Estimates from a network trained on simulations for known or invented materials (not calculations)

Compound; Symmetry; Functional; Remark; Estimated energy gap [eV]
Bi2TeSe6; Pnma; ML-HSE; -; 1.0
rhombohedral CuAgF₂; R3̄m; ML-HSE; -; 1.3
hexagonal La₃MgAlS₇; P6₃; ML-HSE; -; 3.3
orthorhombic Mg₅In₂N₄; Cmce; ML-HSE; -; 0.0
monoclinic Sc₂Hf₄C₃S₃; C2/c; ML-HSE; -; 0.0
triclinic ZnGe₁₂Si₁₆P₃; P1; ML-HSE; -; 0.0
rhombohedral KZn₂ScO₄; R3̄m; ML-G0W0 with spin-orbit coupling; -; 4.7
tetragonal Ba₃ZrIn₃F₁₉; I4̄2d; ML-HSE; -; 7.4
monoclinic RbPuF₅; C2/c; ML-HSE; -; 3.8
monoclinic C₄H₇N₃O₂S; P2₁/m; ML-HSE; -; 4.2
orthorhombic Y₁₀As₄P₃Se₃; Fddd; ML-HSE; -; 0.0
SrSi(AsO4)2; C2/m; ML-HSE; -; 5.5
Ba2AuScO4; P4/mmm; ML-HSE; -; 3.3
KYZnBr6; P-31c; ML-HSE; -; 4.9
orthorhombic AgTlTa₂O₇; Imma; ML-DD-RSH-CAM with spin-orbit coupling; -; 2.3
monoclinic CaBa₇(V₂O₇)₄; C2; ML-HSE; -; 5.1
rhombohedral Na₇Li₇TaCu₇O₂₉; R3m; ML-HSE; -; 0.9
triclinic PdRuF₅; P1̄; ML-HSE; -; 1.9
orthorhombic CoB₃Sb₂O₉; I222; ML-DD-RSH-CAM with spin-orbit coupling; -; 5.2
tetragonal Sr₉Zn₂CuO₁₂; I4/mcm; ML-DD-r2SCANH with spin-orbit coupling; -; 4.1
Tb2Zr2O7; Fd-3m; ML-G0W0 with spin-orbit coupling; 4f levels left out; 5.1
triclinic Fr₆Na₂Mn₄Cl₃F₂₁; P1; ML-HSE; -; 3.5
C10H21NO7Zn; P-1; an ML model of an optimally tuned hybrid with spin-orbit coupling; -; 8.4
Cs2TeSe3; P-3; ML-HSE; -; 2.6